Neural-network predictions for materials that may not exist (not calculations).

With ML-r²SCAN, we obtain for TiW5C3 (C2/m) a L* value of 77.7.
Calculations on CaPdAu11 (C2/m) with ML-r²SCAN yield a L* value of 80.4.